Estimates, from a fitted model

ML-estimated electrical resistivity [μΩ cm]
FeCo2Te4 180
LuAgZn₄ 25
GdMo4As12 260
Li2BeMn2N2 250
ZrGe 74
In13Ni3Pd2 19
Mo4OPt2 100
Ce₃Nb₄Si₄ 100
Co₂MnSn₀.₁Sb₀.₉ [Fm-3m] 30
Ni3FeO 78
CaYMgAl₂ [Imm2] 29
Nb₄.₇₇Te₃.₆Se₀.₄ 220
CeSn2.9Ge0.1 40
PIn₂ [Imma] 46
LaB₂Pt₂S 80
HfAuGe 100
GdFe₆Zn₆ 53
CeZn₀.₂₅Ge₃.₇₅Pt [Cmcm] 80
Sr3Mn4Sn13 160
Ca₂Pt₂Ge 46
VSi₃Rh₈ 120
Gd₂W [I4/mmm] 110
SrSn₂ 69
W₁₁Ge₈ 140